Estimated by a model fitted to DFT

At the ML-predicted r²SCAN+rVV10 level, TbN(100) on top of BaZnF4(010) shows an interfacial work of separation of 0.75 J m⁻².

According to ML-predicted r²SCAN+rVV10, Ce(111) on ZrSiO4(100) (zircon structure) (remark: this method failed a lab check: a work of adhesion's change between two substrates) has an interfacial work of separation of 1.62 J m⁻².

At the ML-predicted r²SCAN+rVV10 level, V2GaC(0001) on top of CuPN2(110) (remark: this method failed a lab check: work of separation) shows an interfacial work of separation of 4.04 J m⁻².

According to ML-predicted r²SCAN+rVV10, Ir4Si5(001) on top of Co2B(110) has an interfacial work of separation of 4.92 J m⁻².

According to ML-predicted r²SCAN+rVV10, CaTi2O4(010) on top of Pb(110) has an interfacial work of separation of 1.23 J m⁻².

At the ML-predicted r²SCAN+rVV10 level, C2/m TiO(20-1) on I4/mmm Y2BiO2(101) shows an interfacial work of separation of 1.38 J m⁻².

At the ML-predicted r²SCAN+rVV10 level, TiTc(100) on top of TaC(100) shows an interfacial work of separation of 5.84 J m⁻².

According to ML-predicted r²SCAN+rVV10, P4/mmm FePt(001) on Fm-3m RbF(100) (remark: this method failed a lab check: work of separation) has an interfacial work of separation of 0.22 J m⁻².

According to ML-predicted r²SCAN+rVV10, GaSb(110) on top of Ba2ZrO4(110) has an interfacial work of separation of 0.62 J m⁻².

At the ML-predicted r²SCAN+rVV10 level, Nb4N5(100) on top of Ni3Se2(10-11) shows an interfacial work of separation of 1.48 J m⁻².

According to ML-predicted r²SCAN+rVV10, CaSe(100) on top of RuSb2(101) has an interfacial work of separation of 0.65 J m⁻².

At the ML-predicted r²SCAN+rVV10 level, TiH2(101) on top of MgPd(100) shows an interfacial work of separation of 2.41 J m⁻².

According to ML-predicted r²SCAN+rVV10, Lu(10-10) on top of MgF2(101) (remark: this method failed a lab check: work of separation) has an interfacial work of separation of 1.04 J m⁻².

According to ML-predicted r²SCAN+rVV10, the Bi(0001)–NbSi2(0001) interface (remark: this method has passed no lab check, and failed one on pairs that react) has an interfacial work of separation of 1.29 J m⁻².

According to ML-predicted r²SCAN+rVV10, B13C2(01-12) on top of Li(110) has an interfacial work of separation of 3.03 J m⁻².

According to ML-predicted r²SCAN+rVV10, Ta(100) on top of hexagonal MoS2(0001) (remark: this method failed a lab check: work of separation) has an interfacial work of separation of 2.23 J m⁻².